Values estimated by a neural network for known or invented materials (not first-principles results)

[ML-DFT (r2SCAN)] SrPtTeO6 in P312, No. 149: hole DOS mass m_dh = 11.0 m_e